Machine-learning estimates, not calculations

Task: estimate the ML-HSE06 result for an extra, interstitial Ni atom beside a Ti atom occupying a Hf site in monoclinic HfO2 [P21/c] (remark: shallow levels aren't counted).
Answer: -1/-2 charge-state transition energy above the VBM 5.18 eV